ML estimates for real and hypothetical materials

## BaZnCu2O4 (space group Amm2)
ML-r2SCAN and HSE06 results
static dielectric constant: 10.9

## IrSr3KO6 (space group R-3c)
ML-DFT-r2SCAN results
static dielectric constant: 13.8